Learned estimates of DFT results for materials that may not exist (not simulated directly)

Formula, Space group, System, Theory, Formation energy [eV]
SrRuO4, I41/a, "neutral Sr vacancy, Sr-rich", ML-r2SCAN, 8.03
ScSn2, Cmcm, "neutral Sc vacancy, Sc-rich", ML-r2SCAN, 2.69
YMgRh2 intermetallic, Fm-3m, "neutral vacancy on the Rh sublattice, Rh-rich", ML-PBEsol, 1.25
Rh7Zr4 intermetallic, P3121, "neutral vacancy on the Zr sublattice, Zr-rich", ML-r2SCAN, 3.96
Sc6Hf20RhN27, Fm-3m, "neutral N vacancy, N-rich", ML-r2SCAN, 1.04
ThAuAg4 intermetallic, Cmmm, "neutral vacancy on the Au sublattice, Au-rich", ML-r2SCAN, 1.67
niobium aluminum arsenide Nb5AlAs2, I4/mcm, "neutral vacancy on the Al sublattice, Al-rich", ML-r2SCAN, 3.12
tin telluride SnTe, Pnma, "neutral vacancy on the Te sublattice, Te-rich", ML-HSE06+D3, 2.02